ML estimates for known or invented materials (not calculations)

ML-r²SCAN gives AcBiS3 (space group Pnma) a Fröhlich coupling constant α for holes of 1.9.
ML-r2SCAN+rVV10 and r2SCAN gives NiIn2Te3Se (space group P1) a Fröhlich coupling constant α for holes of 0.5.
ML-r²SCAN gives Ac5Y11O24 (space group P1) a Fröhlich coupling constant α for holes of 6.
ML-r²SCAN gives KZnAl2P3 (space group Ama2) a Fröhlich coupling constant α for holes of 1.3.
ML-r²SCAN gives Pm2Ti2O7 (space group P21) a Fröhlich coupling constant α for holes of 5.
ML-r²SCAN gives BeZnSi2P4 (space group I-4) a Fröhlich coupling constant α for holes of 0.17.
ML-r²SCAN predicts that Lu5Nd11O24 (space group P1) has a Fröhlich coupling constant α for holes of 6.
ML-r2SCAN+rVV10 and r2SCAN gives Na2BiInSe4 (space group P2/m) a Fröhlich coupling constant α for holes of 2.0.